crystal  symmetry  system  method  solution energy relative to the elemental solute [eV]
hafnium (Hf)  I4/mmm  Mn in dilute solid solution  ML-r2SCAN  0.39